These calculated values have been blurred a little, so none is exact

- alpha-quartz SiO2 [P3221], C on O's site next to interstitial F: approximate HSE06 hybrid DFT (remark: C_O–F_i can rearrange into a lower defect) acceptor level (0/-1) above Ev 5.6 eV
- wurtzite AlN [P63mc], Be on Al's site next to Ti on Al's site: approximate HSE06 hybrid DFT double acceptor level (-1/-2) above Ev 5.71 eV
- beta-Ga2O3 [C2/m], Sn on Ga's site next to a vacancy of O: approximate HSE06 hybrid DFT (remark: at or just beyond a band edge in HSE06) transition level (+1/-1) above Ev 3.91 eV
- β-Si3N4 [P63/m], C on Si's site next to Ge on Si's site: approximate HSE06 hybrid DFT (remark: the host may rearrange around C_Si–Ge_Si(-4); some electrons of C_Si–Ge_Si(-4) may be the host's own; C_Si–Ge_Si(-4) may not be converged) transition level (-2/-4) above Ev 5.03 eV
- cubic Sc2O3, V_O–V_O: approximate HSE06 hybrid DFT triple donor level (+3/+2) above Ev 3.31 eV
- ZrSiO4 [I41/amd], vacancy of Zr next to interstitial H: approximate HSE06 hybrid DFT transition level (-1/-3) above Ev 2.46 eV
- bixbyite In2O3, C_O–H_i: approximate HSE06 hybrid DFT (remark: C_O–H_i(+7) may not be converged; the host may rearrange around C_O–H_i(+5); C_O–H_i(+5) may not be converged) transition level (+7/+5) above Ev 1.28 eV
- 2H-MoS2, H_i center: approximate HSE06 hybrid DFT acceptor level (0/-1) above Ev 1.66 eV